A fitted model's guesses for materials that may not exist

[ML-r²SCAN+rVV10 with HSE06 band edges] Pb(111) on rutile-type TiO2(100): electron barrier = 0.31 eV
[ML-r²SCAN with HSE06 band edges] monoclinic indium(III) telluride (Cm), interstitial copper (Cu_i) (remark: further charges may be stable): transition level above valence band (+1/0) = 1.17 eV
[ML-r²SCAN+rVV10 with HSE06 band edges] Ga(010) on Pb-ended PbTiO3(100) (tetragonal perovskite structure): electron barrier = 1.36 eV
[ML-r²SCAN+rVV10] rhombohedral Bi2CrS6Sb (R-3m), neutral bismuth vacancy defect (v_Bi), bismuth chemical potential at its upper limit: formation energy = 1.63 eV
[ML-r²SCAN] Au in Cu at 900 K: free energy of segregation to grain boundaries = -0.32 eV
[ML-r²SCAN] cubic CaY7(111) surface (Fm-3m): adsorption energy of O by r2SCAN = -3.88 eV
[ML-r²SCAN+rVV10] P (Cmce), dilute Hg solute: heat of solution from its element = 1.17 eV
[ML-HSE] monoclinic ordered Na0.5Li0.5BrO3 (P21): predicted band gap = 5.97 eV